Estimated by a model fitted to DFT

4H-silicon carbide, nearest-neighbor Bi_C–Cl_C pair by ML-estimated HSE06 hybrid DFT => complex binding energy for (Bi_C-Cl_C)′ from Bi_C′ + Cl_C× (positive if bound) 0.61 eV
monoclinic ZrO2 [P21/c], Zn on Zr's site next to interstitial Mn by estimated HSE06 hybrid DFT => complex binding energy for (Zn_Zr-Mnᵢ)′′′ from Zn_Zr′′ + Mnᵢ′ (positive if bound) 0.2 eV
monoclinic HfO2 [P21/c], C on O's site next to Cd on Hf's site by ML-predicted HSE06 hybrid DFT => complex binding energy for (C_O-Cd_Hf)•• from C_O•••• + Cd_Hf′′ (positive if bound) 3.27 eV
diamond cubic Si [Fd-3m], interstitial Cr next to interstitial Fe by estimated HSE06 hybrid DFT (remark: shallow levels aren't counted) => (+/0) defect level above the top of the valence band 1.03 eV
low quartz (silica), nearest-neighbor K_Si–Zn_Si pair by surrogate HSE06 hybrid DFT => complex binding energy for Fermi energy at the valence band edge (positive if bound) 2.5 eV
wurtzite gallium nitride [P6₃mc, #186], nearest-neighbor C_N–Y_Ga pair by estimated HSE06 hybrid DFT => complex binding energy for (C_N-Y_Ga)••••• from C_N••• + Y_Ga× + 2 h⁺ (positive if bound) 0.85 eV